# Machine-learning estimates for possibly hypothetical materials

RuSF₂ in P2₁/c, monoclinic by ML-DFT-HSE06 -> predicted Eg 1.72 eV
amorphous As32Sn34S25Se9 by ML-r²SCAN+rVV10 (remark: a learned potential made the glass) -> modulus of elasticity 30.4 GPa
Nb₃Sn/InAlP₂ (001) metal-semiconductor junction by ML-r²SCAN with HSE06 band edges (remark: this method failed a lab check) -> Schottky barrier Φn 1.04 eV
SnRbIO₆ in P6₃22, hexagonal by ML-DFT-r2SCAN -> enthalpy of formation -1.16 eV atom⁻¹